an ML model of a learned potential gives amorphous Ga14Ge20Sb20Te46 a specific mass of 5.54 g/cc.
ML-r2SCAN+rVV10 with HSE06 band edges gives rhombohedral PdCoO$_2$(0001) on top of rhombohedral CdCl$_2$(0001) (remark: this method failed a lab check) a Schottky barrier Φ$_n$ of 0.50 eV.
ML-DFT-r2SCAN predicts that Pd$_2$AuZn (20$\bar{1}$) [C2/m] has a r2SCAN E$_{ad}$(NH$_3$) of -0.76 eV.
ML-DFT-r2SCAN predicts that NiGe on InGaAs2(001) has an interfacial energy γ of 1.09 J/m2.